Task: estimate the ML-r2SCAN with HSE06 band edges result for C on O's site in Mg5ZnO6 in C2/m (in the growth that favours it most) (remark: further charges may be stable).
Answer: formation energy with Fermi level in mid gap 5.90 eV

Q: What does an ML model of the study of a defect (r2SCAN, against HSE06's band edges) give for a Mg atom occupying an Al lattice site in Al$_{2}$O$_{3}$ in Cc (remark: further charges may be stable)?
A: The defect's formation energy in mid-gap, under the growth that favours it is 0.87 eV.

Q: What does ML-r2SCAN with HSE06 band edges give for a Sr vacancy in SrGaS$_{3}$ in Pbca (at the defect's most favorable μ limit) (remark: further charges may be stable)?
A: The formation energy with Fermi level in mid gap is 0.90 eV.

Task: estimate the ML-r2SCAN with HSE06 band edges result for a Si atom occupying a vanadium lattice site in columbite-type ZnV$_{2}$O$_{6}$ (at the defect's most favorable μ limit) (remark: further charges may be stable).
Answer: formation energy with Fermi level in mid gap 2.00 eV

Task: estimate the ML model of the study of a defect (r2SCAN+rVV10, against HSE06's band edges) result for an Ag atom occupying an In lattice site in InGa$_{2}$As$_{3}$ in Cc (remark: further charges may be stable).
Answer: defect's formation energy in mid-gap, under the growth that favours it 1.38 eV

Task: estimate the ML model of the study of a defect (r2SCAN+rVV10, against HSE06's band edges) result for a N atom occupying a Te lattice site in Ge$_{4}$TeSe$_{3}$ in Pmn2$_{1}$ (remark: further charges may be stable).
Answer: defect's formation energy in mid-gap, under the growth that favours it 1.63 eV

Q: What does ML-r2SCAN+rVV10 with HSE06 band edges give for an O interstitial in Bi(HSeO$_{3}$)(SeO$_{3}$) in Cc (at the defect's most favorable μ limit) (remark: further charges may be stable)?
A: The formation energy with Fermi level in mid gap is 0.78 eV.

Q: What does an ML model of the study of a defect (r2SCAN+rVV10, against HSE06's band edges) give for interstitial H in Zn2Sn2SbP3 in C2 (remark: further charges may be stable)?
A: The defect's formation energy in mid-gap, under the growth that favours it is 1.51 eV.